Estimated by a model fitted to DFT

Nb₅Se₄(100) [I4/m]/copper(100) [Fm3̄m] interface | estimated r2SCAN+rVV10 | work of separation (WoS): 0.96 J/m²
trinickel silicide (110) [Pm3̄m]/bismuth orthosilicate (110) [I4̄3d] interface | estimated r2SCAN+rVV10 (remark: this method failed a lab check: work of separation) | work of separation (WoS): 1.49 J/m²
SrBi₂O₄(100) [C2/m]/Cu₂CdGeTe₄(110) [I4̄2m] interface | estimated r2SCAN+rVV10 | work of separation (WoS): 0.43 J/m²
Sr₃GeO(010) [Pnma]/potassium hexachlorostannate (100) [Fm3̄m] interface | estimated r2SCAN+rVV10 | work of separation (WoS): 2.07 J/m²
P-421c Pd4S(100) on Cmcm YGe(001) | estimated r2SCAN+rVV10 | work of separation (WoS): 3.37 J/m²
Pb(001) on LiYF4(101) (scheelite structure) | estimated r2SCAN+rVV10 (remark: this method failed a lab check: a work of adhesion's change between two substrates) | interfacial cleavage energy: 0.26 J/m²
dinickel silicide (101) [Pnma]/chromium monoboride (010) [Cmcm] interface | estimated r2SCAN+rVV10 | work of separation (WoS): 4.54 J/m²
iron(110) deposited on wurtzite-type gallium nitride (101̄0) | estimated r2SCAN+rVV10 (remark: this method failed its lab check) | interfacial cleavage energy: 2.77 J/m²